Machine-learning estimates, not calculations

According to ML-estimated hybrid DFT (HSE06), the Fe–Ti complex (FeGa–TiGa) in α-gallium nitride has a binding energy Eb (Fermi energy at mid-gap, positive means attraction) of 0.07 eV.
According to ML-hybrid DFT (HSE06), the Al–Se complex (AlSi–SeC) in 4H-silicon carbide has a binding energy Eb (neutral pair from neutral constituents, positive means attraction) of 3.33 eV.
According to ML-hybrid DFT (HSE06), Sc on Al's site next to interstitial Cu in α-Al2O3 in R-3c has a binding energy Eb (neutral pair from neutral constituents, positive means attraction) of 1.16 eV.
At the estimated hybrid DFT (HSE06) level, the Pt–Ti complex (PtSi–TiSi) in diamond cubic silicon shows a binding energy Eb (Pt_Si⁰ + Ti_Si⁰ -> (Pt_Si-Ti_Si)⁰, positive means attraction) of 0.58 eV.
At the ML-hybrid DFT (HSE06) level, the Fe–Y complex (FeZr–YHf) in HZO in Pc, #7 (ordered alloy phase) shows a binding energy Eb (Fe_Zr⁻¹ + Y_Hf⁻¹ -> (Fe_Zr-Y_Hf)⁻², positive means attraction) of -0.06 eV.
At the ML-predicted hybrid DFT (HSE06) level, the In–Si complex (InHf–SiHf) in hafnium oxide in Pca21, #29 shows a binding energy Eb (neutral pair from neutral constituents, positive means attraction) of 0.81 eV.
According to estimated hybrid DFT (HSE06), C on O's site next to Mn on Ga's site in β-Ga2O3 in C2/m has a binding energy Eb (Fermi level at the host's own trapped hole's level, positive means attraction) of -0.99 eV.
According to ML-hybrid DFT (HSE06), the Ag–Mg complex (AgIn–MgIn) in bixbyite indium oxide has a binding energy Eb (Ag_In⁰ + Mg_In⁰ -> (Ag_In-Mg_In)⁰, positive means attraction) of 0.95 eV.
At the ML-estimated hybrid DFT (HSE06) level, the Cl–Cl complex (ClP–ClP) in zinc-blende indium phosphide shows a binding energy Eb (Fermi energy at the conduction band edge, positive means attraction) of 0.51 eV.
At the surrogate hybrid DFT (HSE06) level, As on In's site next to Si on In's site in InGaZnO4 in P2/m (an ordered alloy) shows a binding energy Eb (neutral pair from neutral constituents, positive means attraction) of 0.33 eV.
At the ML-estimated hybrid DFT (HSE06) level, La on B's site next to Si on B's site in h-BN in P63/mmc shows a binding energy Eb (La_B⁰ + Si_B⁰ -> (La_B-Si_B)⁰, positive means attraction) of 0.8 eV.
According to ML-hybrid DFT (HSE06), the As–Na complex (As_Se–Na_i) in zinc-blende ZnSe has a binding energy Eb (As_Se⁻¹ + Na_i⁺¹ -> (As_Se-Na_i)⁰, positive means attraction) of 0.61 eV.
At the ML-estimated hybrid DFT (HSE06) level, Fe on Ge's site next to interstitial Be in α-quartz GeO2 in P3121 shows a binding energy Eb (Fe_Ge⁰ + Be_i⁺² -> (Fe_Ge-Be_i)⁺², positive means attraction) of 0.34 eV.
At the ML-estimated hybrid DFT (HSE06) level, the As–Ga complex (AsN–GaAl) in wurtzite aluminum nitride shows a binding energy Eb (Fermi energy at the valence band edge, positive means attraction) of 0.4 eV.
According to ML-estimated hybrid DFT (HSE06), the Ca–Cl complex (CaMo–ClS) in molybdenite (molybdenum disulfide) in P63/mmc, #194 has a binding energy Eb (neutral pair from neutral constituents, positive means attraction) of 1.97 eV.
At the estimated hybrid DFT (HSE06) level, Ta on Zr's site next to interstitial N in monoclinic ZrO2 in P21/c shows a binding energy Eb (Ta_Zr⁺¹ + N_i⁺³ + h⁺ -> (Ta_Zr-N_i)⁺⁵, positive means attraction) of -0.2 eV.
According to ML-hybrid DFT (HSE06), Mo on Ce's site next to Sc on Ce's site in ceria (CeO2) in Fm-3m has a binding energy Eb (neutral pair from neutral constituents, positive means attraction) of 2.43 eV.